Estimated by a model fitted to DFT

ML-estimated HSE06 predicts that Nb on Si's site next to interstitial C in diamond cubic Si (Fd-3m) (remark: shallow levels aren't counted) has a transition level above valence band (+1/0) of 0.46 eV.